Neural-network predictions for materials that may not exist:

1L TiS₃/ZrC (100)
functional: ML-r2SCAN+rVV10 with HSE06 band edges
remark: this method failed a lab check
electron injection barrier: 0.17 eV

V₃Co₅Bi₃As₄O₂₇ [C2/c], bismuth–cobalt anti-site defect pair, charge: 0
functional: ML-r2SCAN+U
close anti-site pair energy: 1.58 eV

In7AlSb8 [F-43m]
functional: ML-r2SCAN+rVV10
bulk elastic modulus: 46.7 GPa

Y₃ScBi₂O₉ [P1̄], nickel interstitial
functional: an ML model of the study of a defect (r2SCAN, against HSE06's band edges)
remark: further charges may be stable
mid-gap defect formation energy in the most favourable chemical-potential limit: 2.09 eV

CaRh2Al9 [P6/mmm]
functional: ML-DFT-r2SCAN
G-modulus: 57 GPa

Ba₂SnTe₄ [P2₁/c]
functional: ML-DFT-HSE06
predicted E_g: 1.39 eV

Cd2AlPaO6 [P21/c], (10-2) surface
functional: ML-DFT-r2SCAN
ionization energy: 6.17 eV

Ba2AlTe4 [P21/m]
functional: ML-DFT-HSE06
predicted E_g: 0.00 eV